Estimates for ideal, clean interfaces

Formula & Method & Remark & Work of separation [J/m²] \\
\hline
Fm-3m Ag(111) on Cmcm BaPdS2(010) & ML-estimated r2SCAN+rVV10 & this method failed a lab check: work of separation & 0.79 \\
film of rhombohedral GaF$_{3}$(01$\bar{1}$2) on rock-salt KH(100) & ML-estimated r2SCAN+rVV10 & - & 0.52 \\